Estimates, from a fitted model

# ML-estimated lattice thermal conductivity κ_L [W/(m K)]; ML-estimated linear thermal expansion coefficient [10⁻⁶/K]; ML-estimated formation energy [eV/atom]; ML-estimated Young's modulus [GPa]; ML-estimated mean atomic volume [Å³]
Nb0.8428V0.0172CoSb: 4.26 9.4 -0.35 187 17.6
Cd2 Mg1 Sb2: 0.74 19.3 -0.24 42.7 27
cubic Bi1 In1 Se1 (P213): 1.26 16.2 -0.35 38.5 30
EuMg2Ge2: 3.76 15.8 -0.59 86 23
Cu0.0095Rb0.0005Bi2S3: 1.01 15.8 -0.30 48.5 25
AsIr0.13Ni0.87Zr: 4.64 10.8 -0.98 197 15.6
Fe4 Li1 Sb12: 1.69 14.4 -0.12 124 22
Mo1 Pr5 Sb3: 2.45 12.4 -0.93 83 28